- 1L-α-In<sub>2</sub>Se<sub>3</sub> (octahedral In down)/Rh(111) interface: ML-r²SCAN+rVV10 work of separation without relaxation 1.8 J m-2
- In<sub>2</sub>Ge<sub>2</sub>S<sub>3</sub> (space group I2<sub>1</sub>3), substitutional zirconium impurity at the indium site: ML-r²SCAN+rVV10 with HSE06 band edges (remark: further charges may be stable) transition level ε(+/0) measured from the VBM 0.8 eV
- Re<sub>4</sub>WN (space group P-6m2): ML-DFT (r2SCAN) B<sub>0</sub> 367 GPa
- Hf<sub>2</sub>V<sub>6</sub>H<sub>3</sub>W<sub>2</sub>O<sub>20</sub> (space group Cc): ML-r²SCAN+U formation energy -2.5 eV per atom
- K<sub>2</sub>LiLaSb<sub>2</sub> (space group Ibam): ML-r²SCAN+rVV10 CBM effective mass 1.3 m₀
- Ra<sub>2</sub>YCo<sub>3</sub>O<sub>7</sub> (space group P2/m): ML-r²SCAN+U plasma energy 1.8 eV
- K2Be6O7 (space group P42/mnm): ML-DFT (r2SCAN) CBM effective mass 0.6 m₀
- amorphous In69Ga13Sn12Zn6 oxide: ML-r²SCAN+rVV10 (remark: a learned potential made the glass) formation energy E<sub>f</sub> -1.8 eV per atom
- BaMn<sub>2</sub>O<sub>3</sub> (space group Immm), (Ba_Mn + Mn_Ba) defect complex, charge: 0: ML-DFT (r2SCAN) antisite pair formation energy (nearby sites) 3.5 eV
- BaYMnSe<sub>4</sub> (space group P-1): ML-r²SCAN+rVV10 effective hole mass 1.4 m₀
- Ba<sub>2</sub>HgS<sub>2</sub>F<sub>2</sub> (space group P-4m2): ML-DFT (r2SCAN) predicted band gap 1.9 eV
- ZrMoNb (102) surface (space group Pnma): ML-DFT-LDA surface energy 2.6 J m-2
- Cu<sub>3</sub>Au(111)–Ga<sub>2</sub>O<sub>3</sub>(010) (β-gallia type) interface: ML-r²SCAN+rVV10 (remark: this method failed a lab check) work of separation W<sub>sep</sub> 1.6 J m-2
- Mg<sub>4</sub>Pt<sub>4</sub>GeSb<sub>3</sub> (211) surface (space group P-43m): ML-r²SCAN+rVV10 WF 4.3 eV
- ordered PbS<sub>0.8</sub>Se<sub>0.2</sub> (space group P31m): ML-HSE06 with spin-orbit coupling where it matters, over all directions CBM effective mass 0.24 m₀
- Na2Cr2SiSe6 (space group C2/m): ML-DFT (r2SCAN) CBM effective mass 1.9 m₀
- Sr<sub>3</sub>Pd<sub>8</sub>Cu (space group R3m): ML-DFT (r2SCAN) predicted band gap 0.0 eV
- Ca<sub>2</sub>GeS<sub>3</sub> (space group Immm): ML-r²SCAN+rVV10 effective hole mass 0.5 m₀
- PHf<sub>14</sub>ZrO<sub>32</sub> (space group P1): ML-DFT (r2SCAN) shear elastic modulus 98 GPa
- YRhO3 (space group Pnma), (121) surface: ML-DFT (PBEsol) ionization potential 5.1 eV
- FrBiF<sub>4</sub> (space group Cmcm): ML-DFT (r2SCAN) CBM effective mass 0.8 m₀
- R-3 ZnSnF6(01-12) on Pnma YFeO3(110): ML-r²SCAN+rVV10 with HSE06 band edges E<sub>v</sub>(ZnSnF<sub>6</sub>) - E<sub>v</sub>(YFeO<sub>3</sub>) -3.2 eV
- niobium trisulphide (space group P2<sub>1</sub>/c), substitutional chlorine impurity at the sulfur site: ML-hybrid DFT (HSE06) (remark: further charges may be stable) transition level ε(+/0) measured from the VBM 0.3 eV
- a-HfO<sub>2</sub>/TcSi<sub>3</sub> interface, with 4.5 O/nm² at the interface: ML-DFT (r2SCAN) (remark: a learned potential made the glass) ideal work of separation with unrelaxed surfaces 3.0 J m-2